Ca7Mg2N6 (calcium magnesium nitride) (C2/m) by ML-hybrid DFT (HSE06) → estimated energy band gap 2.21 eV
amorphous B49Nb18W17N16 at 2.162 g/cm³ by ML-r²SCAN+rVV10 (remark: a learned potential made the glass) → energy of formation -0.27 eV per atom
PbBr2(001) (Pnma)/PbS(111) (Fm-3m) by ML-r²SCAN+rVV10 (remark: this method failed a lab check) → work of separation (WoS) 0.38 J/m^2
BaHfSb2 (barium hafnium antimonide) (R-3m), (0001)-oriented surface by ML-r²SCAN+rVV10 → E_vac − E_F 1.61 eV